A fitted model's guesses

| Formula | Method | Remark | Hole barrier from the first layer into the second [eV] |
|---|---|---|---|
| In0.1875Al0.75Ga0.0625N/AlGaN (31.25% Al) heterojunction grown on AlN(0001) | ML-HSE06 + SOC | this method failed a lab check | 0.0 |
| In0.25Al0.625Ga0.125As0.625P0.375/Al0.75Ga0.25As0.875Sb0.125 heterojunction grown on GaAs(001) | ML-HSE06 + SOC | this method failed a lab check | -0.3 |
| In0.1875Ga0.8125As0.3125P0.6875/GaAsP (56.25% P) heterojunction grown on GaAs0.375P0.625(110) | ML-HSE06 + SOC | this method failed a lab check | 0.0 |
| GaAs/InAlAs (56.25% In) heterojunction grown on GaP(001) | ML-HSE06 + SOC | this method failed a lab check | 0.1 |